Estimated by a model fitted to DFT

With surrogate r2SCAN+rVV10, we obtain for the Mo$_5$Si$_3$ (110)/PdCoO$_2$ (01$\bar{1}$5) interface an ideal work of separation of 3.48 J m⁻².
With surrogate r2SCAN+rVV10, we obtain for the Ti$_2$N (110)/NdSe (100) interface an ideal work of separation of 2.08 J m⁻².
With surrogate r2SCAN+rVV10, we obtain for HfGeO$_4$ (001) with a K (110) overlayer (remark: this method failed a lab check: a work of adhesion's change between two substrates) an ideal work of separation of 0.73 J m⁻².
Calculations on the NiS (11$\bar{2}$0)/Ta$_3$B$_2$ (100) interface with surrogate r2SCAN+rVV10 yield an ideal work of separation of 3.32 J m⁻².
Calculations on the AuSn (10$\bar{1}$0)/CrO$_2$ (100) interface with surrogate r2SCAN+rVV10 yield an ideal work of separation of 1.2 J m⁻².
With surrogate r2SCAN+rVV10, we obtain for CaO (110) with a Ce (001) overlayer (remark: this method failed a lab check: a work of adhesion's change between two substrates) an ideal work of separation of 1.67 J m⁻².
With surrogate r2SCAN+rVV10, we obtain for the Cu$_3$Al (021)/AgBr (111) interface (remark: this method failed a lab check: work of separation) an ideal work of separation of 1.16 J m⁻².
With surrogate r2SCAN+rVV10, we obtain for the CoSn$_2$ (101)/NdCd (110) interface an ideal work of separation of 1.9 J m⁻².
Calculations on the RbH (110)/MgWO$_4$ (110) interface with surrogate r2SCAN+rVV10 yield an ideal work of separation of 0.85 J m⁻².
Calculations on ReB$_2$ (11$\bar{2}$0) with a Ga (010) overlayer with surrogate r2SCAN+rVV10 (remark: this method has passed no lab check, and failed one on pairs that react) yield an ideal work of separation of 3.13 J m⁻².
With surrogate r2SCAN+rVV10, we obtain for I4/m Nb21S8(100) on P63/mmc TaS2(0001) an ideal work of separation of 2.21 J m⁻².
Calculations on the ScSi (111)/RbLaO$_2$ (10$\bar{1}$4) interface with surrogate r2SCAN+rVV10 (remark: this method failed a lab check: work of separation) yield an ideal work of separation of 0.79 J m⁻².
With surrogate r2SCAN+rVV10, we obtain for the WC (10$\bar{1}$1)/NbB (111) interface an ideal work of separation of 5.67 J m⁻².
With surrogate r2SCAN+rVV10, we obtain for the ThIr$_5$ (10$\bar{1}$0)/TaO$_2$ (110) interface an ideal work of separation of 2.74 J m⁻².
Calculations on the ScPd$_3$ (110)/Y$_2$Ti$_2$O$_7$ (110) interface with surrogate r2SCAN+rVV10 (remark: this method failed a lab check: work of separation) yield an ideal work of separation of 1.36 J m⁻².
Calculations on F-43m ZnS(111)B on R-3m Sb2Te3(0001) with surrogate r2SCAN+rVV10 yield an ideal work of separation of 0.38 J m⁻².